formula	space group	functional	estimated Eg [eV]
Ti3PaO6	P1	ML-HSE06	0.96
TlBa2TaO6	No. 148	ML-HSE06	3.94
NiReO4	No. 109	ML-HSE06	0.91
Ba2YNbO6	No. 225	ML-HSE06	4.47
GdYO2I2	P4mm	ML-HSE06	4.28
LiBe2GaSe4	No. 7	ML-HSE06	3.44
V11O4N16	Cm	ML-HSE06	0.05
CdVF5	Immm	ML-HSE06	3.84